These calculated values have been blurred a little, so none is exact

Q: What does approximate r2SCAN give for migration of the C interstitial in gallium(III) phosphide (GaP) (q=+2)?
A: The barrier to long-range migration in three dimensions is 0.96 eV.

Q: What does approximate HSE06 give for a vacant C site neighboring vanadium substituting for Si in 4H-silicon carbide?
A: The E_bind (energy released on pairing) for (vanadium_{Si}–Va_{C})⁰ formed from vanadium_{Si}⁰ + Va_{C}⁰ is 2.64 eV.

Q: What does approximate HSE06 give for Te on a lattice site neighboring Te on a lattice site in silicon (Si)?
A: The E_bind (energy released on pairing) for (Te_{Si}–Te_{Si})⁺¹ formed from Te_{Si}⁰ + Te_{Si}⁺¹ is 1.19 eV.

Task: estimate the approximate HSE06 result for O substituting for N neighboring O substituting for N in h-boron nitride (remark: the host may rearrange around O_N–O_N(-2)).
Answer: E_bind (energy released on pairing) for (O_{N}–O_{N})⁻² formed from O_{N}⁻¹ + O_{N}⁻¹ 2.55 eV

Q: What does approximate HSE06 give for Be on C's site next to Ge on C's site in C (Fd-3m)?
A: The E_bind (energy released on pairing) for (Be_{C}–Ge_{C})⁻¹ formed from Be_{C}⁻¹ + Ge_{C}⁰ is 0.62 eV.

Q: What does approximate HSE06 give for a vacant Al site neighboring Si substituting for Al in theta-aluminium oxide (remark: the host may rearrange around Si_Al–v_Al(-1))?
A: The (−1/−2) thermodynamic transition level below the conduction band edge is 4.73 eV.

Q: What does approximate r2SCAN give for In migration by the interstitial mechanism in ZnTe (F-43m) (zinc-blende, charge +3) (remark: In r2SCAN a form with the displaced host atom further from the guest, or the host further rearranged, lies up to 0.9 eV below the lowest compact form)?
A: The barrier to long-range migration in three dimensions is 0.6 eV.

Task: estimate the approximate HSE06 result for Y on Hf's site next to Zr on Hf's site in monoclinic HfO2 (P21/c).
Answer: E_bind (energy released on pairing) for neutral pair from neutral constituents 0.74 eV

Q: What does approximate HSE06 give for the H interstitial neighboring Sn substituting for In in IGZO (InGaZnO4) (P2/m, monoclinic) (alloy with ordered site occupancy)?
A: The E_bind (energy released on pairing) for (Sn_{In}–H_{i})⁺² formed from Sn_{In}⁺¹ + H_{i}⁺¹ is -0.28 eV.

Task: estimate the approximate HSE06 result for Sn substituting for Ga neighboring As substituting for N in gallium(III) nitride (GaN).
Answer: E_bind (energy released on pairing) for neutral pair from neutral constituents -0.35 eV

Task: estimate the approximate HSE06 result for La substituting for Zr neighboring Ga substituting for Zr in monoclinic zirconium oxide (remark: the host may rearrange around Ga_Zr–La_Zr(+1); a lower state of Ga_Zr–La_Zr(+1) may be missing; the host may rearrange around Ga_Zr(+2); the host may rearrange around La_Zr(+2)).
Answer: E_bind (energy released on pairing) for Fermi level at the host's own trapped hole's level 1.36 eV

Q: What does approximate HSE06 give for N on O's site next to interstitial Ga in β-Ga2O3 (C2/m) (remark: N_O–Ga_i(+4) may not be converged)?
A: The E_bind (energy released on pairing) for (N_{O}–Ga_{i})⁺⁴ formed from N_{O}⁺¹ + Ga_{i}⁺³ is -0.57 eV.

Q: What does approximate HSE06 give for Y substituting for Hf neighboring La substituting for Zr in HZO (HfZrO4) (Pc, monoclinic) (alloy with ordered site occupancy)?
A: The E_bind (energy released on pairing) for (La_{Zr}–Y_{Hf})⁰ formed from La_{Zr}⁰ + Y_{Hf}⁰ is 0.5 eV.

Task: estimate the approximate HSE06 result for a vacant As site neighboring a vacant Al site in aluminum arsenide (AlAs).
Answer: (0/−2) thermodynamic transition level above the valence band edge 0.59 eV

Q: What does approximate HSE06 give for migration of the Sn interstitial in aluminum nitride (AlN) (q=0) (remark: r2SCAN's barrier changed by +0.33 eV from the smaller supercell to the larger, so it may not be converged in the cell's size)?
A: The E_m in the (0 0 1) plane is 1.3 eV.

Task: estimate the approximate HSE06 result for Zn substituting for In neighboring F substituting for O in cubic indium sesquioxide.
Answer: E_bind (energy released on pairing) for n-type limit, E_F = E_c 0.46 eV

Q: What does approximate HSE06 give for a vacant Zr site neighboring a vacant O site in zircon-type ZrSiO4 (remark: the host may rearrange around v_O–v_Zr(+3); v_O–v_Zr(+3) may not be converged; the host may rearrange around v_O–v_Zr(+2); v_O–v_Zr(+2) may not be converged)?
A: The (+3/+2) thermodynamic transition level above the valence band edge is 0.65 eV.

Task: estimate the approximate HSE06 result for Sb substituting for Si neighboring P substituting for Si in zincblende SiGe (alloy with ordered site occupancy).
Answer: (+2/+1) thermodynamic transition level above the valence band edge 1.3 eV

Task: estimate the approximate HSE06 result for a vacant Ga site neighboring Be substituting for Ga in gallium(III) arsenide (GaAs) (remark: Be_Ga–v_Ga can rearrange into a lower defect; v_Ga can rearrange into a lower defect).
Answer: E_bind (energy released on pairing) for (Be_{Ga}–Va_{Ga})⁻⁴ formed from Be_{Ga}⁻¹ + Va_{Ga}⁻³ -0.77 eV